Machine-learning estimates, not calculations

{"compound": "cubic ZnS(110) covered by cubic PbTe(100)", "method": "ML-r2SCAN+rVV10", "ideal work of separation [J m-2]": 0.3}
{"compound": "Fm-3m Ni(100) on P4/nmm CaHCl(001)", "method": "ML-r2SCAN+rVV10", "remark": "this method failed a lab check: work of separation", "ideal work of separation [J m-2]": 0.5}
{"compound": "Sr(001) on top of MgTiO3(0001) (ilmenite type)", "method": "ML-r2SCAN+rVV10", "remark": "this method failed a lab check: a work of adhesion's change between two substrates", "ideal work of separation [J m-2]": 1.4}
{"compound": "TiAl(101) on top of C(0001) (graphite structure)", "method": "ML-r2SCAN+rVV10", "remark": "this method failed its lab check", "ideal work of separation [J m-2]": 0.5}
{"compound": "orthorhombic AgCuS(010) covered by hexagonal MoSe2(0001)", "method": "ML-r2SCAN+rVV10", "ideal work of separation [J m-2]": 0.3}
{"compound": "rhombohedral NaHF2(01-12) covered by cubic Mg2Sn(110)", "method": "ML-r2SCAN+rVV10", "ideal work of separation [J m-2]": 0.7}
{"compound": "rhombohedral Bi2Se3(0001) covered by monoclinic Pt3Si(11-1)", "method": "ML-r2SCAN+rVV10", "remark": "this method failed a lab check: work of separation", "ideal work of separation [J m-2]": 0.9}
{"compound": "tetragonal Ga2Te5(101) covered by tetragonal Nb21S8(110)", "method": "ML-r2SCAN+rVV10", "remark": "this method failed a lab check: work of separation", "ideal work of separation [J m-2]": 3}
{"compound": "cubic K2Se(111) covered by cubic ZrO2(111)", "method": "ML-r2SCAN+rVV10", "ideal work of separation [J m-2]": 0.3}
{"compound": "Pm-3m AuZn(110) on I-43m Pd16S7(110)", "method": "ML-r2SCAN+rVV10", "ideal work of separation [J m-2]": 2.7}
{"compound": "hexagonal LaGa2(0001) covered by hexagonal Ti5Si3(0001)", "method": "ML-r2SCAN+rVV10", "ideal work of separation [J m-2]": 3.4}
{"compound": "R-3m Sr3V2O8(01-12) on R3c BiAlO3(11-20)", "method": "ML-r2SCAN+rVV10", "ideal work of separation [J m-2]": 1.7}
{"compound": "Ta(110) on ZnGa2O4(001) (spinel structure)", "method": "ML-r2SCAN+rVV10", "remark": "this method failed a lab check: a work of adhesion's change between two substrates", "ideal work of separation [J m-2]": 2.1}
{"compound": "cubic PtAl(111) covered by trigonal TiTe2(0001)", "method": "ML-r2SCAN+rVV10", "ideal work of separation [J m-2]": 1.1}
{"compound": "rhombohedral KPrTe2(10-14) covered by hexagonal Zn(0001)", "method": "ML-r2SCAN+rVV10", "remark": "this method failed a lab check: work of separation", "ideal work of separation [J m-2]": 0.6}
{"compound": "orthorhombic CsPbBr3(010) covered by cubic ScPt(110)", "method": "ML-r2SCAN+rVV10", "remark": "this method failed a lab check: work of separation", "ideal work of separation [J m-2]": 1.1}
{"compound": "orthorhombic BiInO3(100) covered by cubic La2O3(110)", "method": "ML-r2SCAN+rVV10", "ideal work of separation [J m-2]": 1.4}
{"compound": "Fm-3m YP(100) on P63/mmc Lu(10-10)", "method": "ML-r2SCAN+rVV10", "ideal work of separation [J m-2]": 1.8}
{"compound": "tetragonal Ti5Se4(100) covered by anti-ThCr2Si2-type Gd2BiO2(001)", "method": "ML-r2SCAN+rVV10", "ideal work of separation [J m-2]": 1.5}
{"compound": "tetragonal Bi2O2Se(112) covered by L21 Co2MnAl(111)", "method": "ML-r2SCAN+rVV10", "remark": "this method failed a lab check: work of separation", "ideal work of separation [J m-2]": 2.3}
{"compound": "Pm-3m CsBr(110) on P21/c SrBiO3(011)", "method": "ML-r2SCAN+rVV10", "ideal work of separation [J m-2]": 0.4}
{"compound": "fcc Ac(111) covered by orthorhombic MoP2(010)", "method": "ML-r2SCAN+rVV10", "ideal work of separation [J m-2]": 2.5}
{"compound": "P42/mnm RuO2(100) on Pcca BiGaO3(001)", "method": "ML-r2SCAN+rVV10", "remark": "this method failed a lab check: work of separation", "ideal work of separation [J m-2]": 1.2}
{"compound": "trigonal SnS2(0001) covered by hexagonal CaAgP(10-10)", "method": "ML-r2SCAN+rVV10", "ideal work of separation [J m-2]": 0.8}
{"compound": "tetragonal Nb3Si2(100) covered by cubic PtAl(110)", "method": "ML-r2SCAN+rVV10", "ideal work of separation [J m-2]": 4.2}
{"compound": "1:2 ordered perovskite Ba3MgNb2O9(01-11) covered by cubic RuAl(110)", "method": "ML-r2SCAN+rVV10", "remark": "this method failed a lab check: work of separation", "ideal work of separation [J m-2]": 1.6}
{"compound": "Fm-3m Rb2TeCl6(110) on R-3m Ge4As2Te7(0001)", "method": "ML-r2SCAN+rVV10", "ideal work of separation [J m-2]": 0.2}
{"compound": "Be(0001) on top of LaAlO3(10−14) (rhombohedral perovskite type)", "method": "ML-r2SCAN+rVV10", "remark": "this method failed a lab check: a work of adhesion's change between two substrates", "ideal work of separation [J m-2]": 1.3}
{"compound": "P63/mmc Be(10-10) on P63/mmc Co(10-11)", "method": "ML-r2SCAN+rVV10", "ideal work of separation [J m-2]": 4.4}
{"compound": "Cmcm YGe(010) on Fddd TiGe2(010)", "method": "ML-r2SCAN+rVV10", "ideal work of separation [J m-2]": 2.1}
{"compound": "tetragonal ZnGeP2(110) covered by CsCl-type ThTe(110)", "method": "ML-r2SCAN+rVV10", "remark": "this method failed a lab check: work of separation", "ideal work of separation [J m-2]": 1.9}
{"compound": "hexagonal WSe2(0001) covered by orthorhombic NiGe(011)", "method": "ML-r2SCAN+rVV10", "remark": "this method failed a lab check: work of separation", "ideal work of separation [J m-2]": 0.4}